Values estimated by a neural network for possibly hypothetical materials (not first-principles results):

With ML-r²SCAN+rVV10, we obtain for Ce3S8Tl4Y (R-3m) a conduction-band effective mass of 5.5 m_e.
Calculations on C6H4CuN5 (P-1) with ML-r²SCAN+rVV10 yield a conduction-band effective mass of 6.4 m_e.
With ML-r2SCAN meta-GGA, we obtain for Ba2Dy2NiCl2O5 (I-4) a conduction-band effective mass of 10.5 m_e.
With ML-r²SCAN+U, we obtain for C2CeLiO6 (Pmc21) a conduction-band effective mass of 48 m_e.